A fitted model's guesses for known or invented materials.

Task: estimate the ML-r2SCAN+U+rVV10 result for the plutonium iron iodide PuFeI6 (P-31m, No. 162).
Answer: hole effective mass m_h* in the (001) plane 3.01 m₀

Q: What does ML-r2SCAN meta-GGA give for a-Fe0.77Co0.09Si0.09B0.05 (remark: a learned potential made the glass)?
A: The average nearest-neighbor bond length is 2.547 angstrom.

Q: What does ML-r2SCAN meta-GGA give for La3Te4In2 (Fmm2, No. 42)?
A: The figure of merit ρλ along the optimal transport axis is 31.9 ×10⁻¹⁶ Ω m².

Q: What does ML-r2SCAN meta-GGA give for the silver cobalt sulfide AgCoS2 (P63/mmc, No. 194) (at T = 300 K)?
A: The median mean free path of heat-carrying phonons is 46 nm.